Output of a DFT surrogate for materials that may not exist (not simulated directly).

ML-HSE06 run on OsOCl4 in P2_1/c, #14, In_Os center (remark: further charges may be stable) finished: transition level above valence band (+1/0) = 0.46 eV
ML-r2SCAN with HSE06 band edges run on CaZrSi2O7 in C2, #5, P_Si center (remark: further charges may be stable) finished: transition level above valence band (+1/0) = 5.25 eV
ML-r2SCAN with HSE06 band edges run on BiVO4 in Pbcn, #60, Br_O center (remark: further charges may be stable) finished: transition level above valence band (+1/0) = 2.48 eV
ML-r2SCAN with HSE06 band edges run on ZnV2O6 in Pbcn, Al on Zn's site (remark: further charges may be stable) finished: transition level above valence band (+1/0) = 2.77 eV